formula & method & W_ad (unrelaxed) [J/m^2] \\
\hline
1L-WSSe (Se side down) on an In(001) electrode & ML-r²SCAN+rVV10 & 0.38 \\
monolayer BiOCl on TaSe2 & ML-r²SCAN+rVV10 & 0.22 \\
monolayer BiOBr on Cu3Au(111) & ML-r²SCAN+rVV10 & 0.41 \\
1L-HfSe₂ on a Ti₂CCl₂ electrode & ML-r²SCAN+rVV10 & 0.24 \\
1L-MoS₂ on a Tl(101̄0) electrode & ML-r²SCAN+rVV10 & 0.45 \\
1L-SnO on an AuAl₂(111) electrode & ML-r²SCAN+rVV10 & 0.81 \\
monolayer SnS2 on HfSiS & ML-r²SCAN+rVV10 & 0.24 \\
monolayer PtSe2 on IrTe2 & ML-r²SCAN+rVV10 & 0.38 \\
1L-WSSe (Se side down) on a Mg(0001) electrode & ML-r²SCAN+rVV10 & 0.38 \\
1L-GeS on a Pt(111) electrode & ML-r²SCAN+rVV10 & 2.30 \\
1L-HfSe₂ on a Sc(101̄0) electrode & ML-r²SCAN+rVV10 & 2.23 \\
1L-InSe on a ZrTe₂ electrode & ML-r²SCAN+rVV10 & 0.26 \\
1L-α-In₂Se₃ (tetrahedral In down) on a CoSi₂(111) electrode & ML-r²SCAN+rVV10 & 0.31 \\
monolayer Bi2Se3 on Os(0001) & ML-r²SCAN+rVV10 & 2.55 \\
monolayer SnS on Cr(110) & ML-r²SCAN+rVV10 & 4.24 \\
1L-MoSSe (Se side down) on a Ru(0001) electrode & ML-r²SCAN+rVV10 & 1.45 \\
1L-PtS₂ on an IrTe₂ electrode & ML-r²SCAN+rVV10 & 0.33 \\
1L-WSe₂ on an Ag(110) electrode & ML-r²SCAN+rVV10 & 0.69 \\
1L-WSSe (Se side down) on an Al(111) electrode & ML-r²SCAN+rVV10 & 0.38 \\
1L-GeSe on a PtTe electrode & ML-r²SCAN+rVV10 & 0.39 \\
1L-PtTe₂ on a TaC(100) electrode & ML-r²SCAN+rVV10 & 0.96 \\
1L-MoSi₂N₄ on a Ta₂Se electrode & ML-r²SCAN+rVV10 & 0.34 \\
1L-WSe₂ on a TaC(100) electrode & ML-r²SCAN+rVV10 & 0.60 \\
1L-HfSe₂ on a 1T-TaSe₂ electrode & ML-r²SCAN+rVV10 & 0.26 \\